| Formula | Symmetry | Method | Elastic constant C66 [GPa] |
|---|---|---|---|
| V2Ir3RhSe3O9 | No. 1 | ML-r2SCAN+rVV10 | 61 |
| AlFe24Cu4Si3 | No. 123 | ML-r2SCAN meta-GGA | 87 |
| Sr2TiMnO6 | No. 2 | ML-r2SCAN+U | 104 |
| Ta3W2Ga | No. 123 | ML-r2SCAN meta-GGA | 96 |
| Sr6Ag2Au | P21/c | ML-r2SCAN meta-GGA | 10 |
| Cu2Hf2O5 | No. 15 | ML-r2SCAN meta-GGA | 40 |
| Ta4Ti3SnMo16 | Cmmm | ML-r2SCAN meta-GGA | 82 |
| La2In2Si | No. 63 | ML-r2SCAN meta-GGA | 39 |
| CsCrTaS6 | No. 14 | ML-r2SCAN meta-GGA | 11 |
| LuBi2O4Cl | P4/mmm | ML-r2SCAN meta-GGA | 95 |
| C8H12Cl2Se | No. 15 | ML-r2SCAN+rVV10 | 5 |
| Sr2GdBiO6 | P-1 | ML-r2SCAN meta-GGA | 64 |
| SnTi2O6 | No. 1 | ML-r2SCAN meta-GGA | 97 |
| Y2RhCoIn4 | Amm2 | ML-r2SCAN meta-GGA | 69 |
| IrIn5 | No. 65 | ML-r2SCAN meta-GGA | 25 |
| GdPdSi3 | No. 107 | ML-r2SCAN meta-GGA | 53 |